Estimates for ideal, clean interfaces

| Formula | Theory | Separation work [J/m2] |
|---|---|---|
| ZnV2O6(001) (C2/m) on top of CaMg2N2(0001) (P-3m1) | ML-predicted r²SCAN+rVV10 | 1.19 |